Properties predicted by machine learning for possibly hypothetical materials (not simulated directly)

ML-r²SCAN+rVV10 run on Bi(0001) in contact with Si-ended La2SiO5(010) (remark: this method failed a lab check) finished: interface separation energy = 0.3 J/m^2
ML-DFT (r2SCAN) run on LaCu5In7 [Imm2] finished: rigidity modulus = 42 GPa
ML-r²SCAN+rVV10 run on InGaZnO4(11-20) on GeSe(001) (remark: this method failed a lab check) finished: work of separation per unit area = 0.7 J/m^2
ML-r²SCAN+rVV10 run on (011)-oriented indium telluride chloride surface [P2_1/c] finished: surface energy = 0.3 J/m^2